In0.6875Al0.3125As0.5P0.5/AlP1−xSbx (x = 0.125), strained to GaAs0.625P0.375 (110) | ML-HSE06 with spin–orbit coupling (remark: this method failed a lab check) | electron barrier from the first layer into the second layer: -0.06 eV
largely disordered MgSr on amorphous ZrO2 | ML-DFT (r2SCAN) (remark: a learned potential made the glass; this method failed a lab check) | effective work function (EWF): 3.45 eV
Nb6AuAl in Pm-3, cubic | ML-DFT (r2SCAN) | shear modulus G: 64 GPa
Rb4AgCl6 in P4/mnc, tetragonal | ML-r²SCAN+rVV10 | enthalpy of formation: -1.84 eV per atom
ZrHfSb2 in R-3m, rhombohedral | ML-DFT (r2SCAN) | enthalpy of formation: -0.64 eV per atom
Pt3MgSn4 in P-3m1, trigonal, (10-12) face | ML-DFT (r2SCAN) | surface energy: 0.96 J m⁻²
MnFeO2 in I-43m | ML-r²SCAN+U | predicted energy band gap: 1.04 eV
MgxZn1−xO (x = 0.375)/Mg0.3125Cd0.25Zn0.4375O, strained to GaN (0001) | ML-HSE06 with spin–orbit coupling (remark: this method failed a lab check) | hole barrier from the first layer into the second layer: -0.10 eV
InxAl1−xAs (x = 0.875)/InxAl1−xAs (x = 0.8125), strained to GaSb (001) | ML-HSE06 with spin–orbit coupling (remark: this method failed a lab check) | electron barrier from the first layer into the second layer: 0.08 eV
Zn4O3S in P-43m, cubic | ML-DFT (r2SCAN) | electron effective mass m*: 0.196 m₀
Hg0.125Zn0.875Se0.3125Te0.6875/In0.8125Ga0.1875As0.0625P0.9375 on InP(110) | ML-HSE06 with spin–orbit coupling (remark: this method failed a lab check) | hole barrier from the first layer into the second layer: 0.33 eV
Ca4Mg3HgAs4F4 in P-3m1 | ML-hybrid DFT (HSE06) | predicted energy band gap: 1.59 eV